Estimated by a model fitted to DFT

| Crystal | Theory | Remark | Work of separation [J/m²] |
|---|---|---|---|
| tantalum triselenide (001) on beryllium sulfide (100) | surrogate r2SCAN+rVV10 | this method failed a lab check: work of separation | 0.38 |
| rhodium(100) on Ta2Ni(110) | surrogate r2SCAN+rVV10 | - | 6.24 |